Machine-learning estimates, not calculations

2H-MoS2, Sc–Sn defect pair (ScMo–SnMo) / ML-predicted HSE06 / pair binding energy for (Sc(Mo)-Sn(Mo))′′′ from Sc(Mo)′′ + Sn(Mo)′ (positive = bound) -0.55 eV
ordered zinc-blende SiGe [No. 216], Se diffusing interstitially, q=-2 / surrogate r²SCAN / migration barrier 1.25 eV
hexagonal GeO2, Sc–Si defect pair (ScGe–SiGe) / ML-HSE06 / pair binding energy for neutral pair from neutral constituents (positive = bound) 0.31 eV
4H-SiC, Ag–O defect pair (AgSi–OC) / estimated HSE06 (remark: shallow levels aren't counted) / (0/−1) acceptor level above the valence band 1.59 eV
monoclinic ZrO2, Al–O defect pair (Al(Zr)–O(i)) / estimated HSE06 / pair binding energy for (Al(Zr)-O(i))•• from Al(Zr)× + O(i)•• (positive = bound) 1.25 eV
zinc-blende BAs [No. 216], Zr–vacancy pair moving on the B sublattice, q=-2 / ML-r²SCAN / migration barrier 3.78 eV
sapphire (Al2O3), Ti–Fe defect pair (Ti(Al)–Fe(i)) / surrogate HSE06 (remark: shallow levels aren't counted) / (+1/0) donor level below the conduction band 3.27 eV
As1 Ga1, F–Na defect pair (FAs–NaGa) / surrogate HSE06 (remark: shallow levels aren't counted) / (0/−2) transition level below the conduction band 0.13 eV
monoclinic HfO2 [No. 14], As–Mg defect pair (AsO–MgHf) / ML-estimated HSE06 / pair binding energy for (As(O)-Mg(Hf))••• from As(O)••••• + Mg(Hf)′′ (positive = bound) 4.35 eV
beta-Ga2O3, Br–N defect pair (Br(O)–N(i)) / ML-estimated HSE06 / pair binding energy for neutral pair from neutral constituents (positive = bound) 1.77 eV
Mg1 O1, Ge–Sb defect pair (GeMg–SbMg) / surrogate HSE06 / pair binding energy for neutral pair from neutral constituents (positive = bound) 0.68 eV
α-quartz SiO2, vacancy–Cu defect pair (V(O)–Cu(i)) / estimated HSE06 (remark: shallow levels aren't counted) / (+1/0) donor level above the valence band 5.53 eV